crystal; symmetry; theory; result
K₂ThSeS₂; C2/m; ML-r2SCAN+rVV10; hole effective mass m_h* 2.53 m₀
Cs4SeF2; Cmcm; ML-r2SCAN+rVV10; hole effective mass m_h* 3.4 m₀
C17H13F3O2Te; P-1; ML-r2SCAN+rVV10; hole effective mass m_h* 7.8 m₀
K₃Li₂SnBi₃; Ibca; ML-r2SCAN+rVV10; hole effective mass m_h* 0.55 m₀
LiAl₂TaN₄; I4̄2m; ML-DFT-r2SCAN; hole effective mass m_h* 1.69 m₀
RbBa₂AgTe₄; C2/m; ML-DFT-r2SCAN; hole effective mass m_h* 0.81 m₀
CaMgO₂; Imm2; ML-DFT-r2SCAN; hole effective mass m_h* 1.59 m₀
CsKRb₂Sb₂O₅; P2₁; ML-DFT-r2SCAN; hole effective mass m_h* 4.7 m₀
FeB2TeS6; C2/c; ML-DFT-r2SCAN; hole effective mass m_h* 2.76 m₀
Sr₂Ag₂Te₃; C2/m; ML-r2SCAN+rVV10; hole effective mass m_h* 0.52 m₀
Rb₂ZnGe₂O₆; C2/m; ML-DFT-r2SCAN; hole effective mass m_h* 3.9 m₀
Rb₃KMn₂Cl₈; P3̄m1; ML-r2SCAN+U+rVV10; hole effective mass m_h* 8.5 m₀
ZrSrMnO₄; I4mm; ML-r2SCAN+U; hole effective mass m_h* 3.8 m₀
Zr₄O₅N₂; P1; ML-DFT-r2SCAN; hole effective mass m_h* 2.90 m₀
K₂TiTeO₆; R3; ML-DFT-r2SCAN; hole effective mass m_h* 14.5 m₀
NaSiTaO5; Aem2; ML-DFT-r2SCAN; hole effective mass m_h* 2.50 m₀
Sr16Sn7TeO32; P2/m; ML-DFT-r2SCAN; hole effective mass m_h* 3.15 m₀
NaTl₂AgI₄; P2/m; ML-r2SCAN+rVV10; hole effective mass m_h* 0.69 m₀
BaAg₂SiSe₄; I4̄2m; ML-HSE06 with spin-orbit coupling where it matters, averaged at 300 K, over all directions; direction-averaged hole mass from HSE06 0.39 m₀
NaLiCa₂Cl₆; R3; ML-r2SCAN+rVV10; hole effective mass m_h* 6.3 m₀
Ge₁₁PH₈N; R3̄; ML-r2SCAN+rVV10; hole effective mass m_h* 0.72 m₀
H₅BNCl; Cmc2₁; ML-r2SCAN+rVV10; hole effective mass m_h* 2.94 m₀
ZnHfF₆; Fm3̄m; ML-DFT-r2SCAN; hole effective mass m_h* 1.63 m₀
Li₂CdHgP₂Se₈; P4/mmm; ML-DFT-r2SCAN; hole effective mass m_h* 1.14 m₀
Sn₂GeO₆; Pbcn; ML-r2SCAN+rVV10; hole effective mass m_h* 4.0 m₀
Na2ZnSnO4; Pna21; ML-DFT-r2SCAN; hole effective mass m_h* 5.6 m₀
NaLiNb₂O₄; P3̄m1; ML-DFT-r2SCAN; hole effective mass m_h* 0.76 m₀
Rb3Mn2I2F5; I4/mmm; ML-r2SCAN+U+rVV10; hole effective mass m_h* 3.6 m₀
Ag₂CuTaS₄; Pmn2₁; ML-r2SCAN+rVV10; hole effective mass m_h* 1.41 m₀
Rb₅Sb₈P₁₂H₁₀; P1̄; ML-r2SCAN+rVV10; hole effective mass m_h* 1.54 m₀
LaSc₃TiO₈; C2/c; ML-DFT-r2SCAN; hole effective mass m_h* 3.02 m₀
CaRhF₆; R3̄; ML-DFT-r2SCAN; hole effective mass m_h* 15.6 m₀